Estimated by a model fitted to DFT

C (Fd-3m), substitutional vanadium atom next to a substitutional beryllium atom by surrogate HSE06 -> association energy (Be_C^{-2} + vanadium_C^{+1} ⇌ (Be_C–vanadium_C)^{-1}, energy released on pairing) 3.49 eV
wurtzite AlN, extra H atom between lattice sites adjacent to one Re atom in place of a host Al atom by ML-predicted HSE06 -> reaction energy gain for Re_Al(-1) + H_i(-1) → Re_Al–H_i(-2) 0.04 eV
monoclinic HfO2, Ca in place of one Hf atom paired with Se replacing an O atom by estimated HSE06 -> binding energy (positive if they attract) (between neutral defects) 2.94 eV
wurtzite GaN, Cu_Ga-P_N complex by ML-HSE06 -> pair binding energy (Cu_Ga(0) + P_N(+1) + h⁺ → Cu_Ga–P_N(+2)) 2.04 eV
monoclinic ZrO2, As_O-Ca_Zr pair by estimated HSE06 -> pair binding energy for a Fermi level at mid-gap 0.8 eV
bixbyite In2O3 (Ia-3), Be on the In sublattice immediately neighbouring the As-on-O substitution by ML-HSE06 -> binding energy of the complex formed via As_O(+1) + Be_In(-1) → As_O–Be_In(0) 1.89 eV
α-quartz GeO2, single Sc atom replacing Ge adjacent to Mn at an interstitial site by ML-estimated HSE06 -> charge-neutral pair binding energy 4.18 eV
h-BN (P63/mmc), Cl on N's site next to Si on B's site by surrogate HSE06 -> equilibrium binding energy at the valence band's top -1.67 eV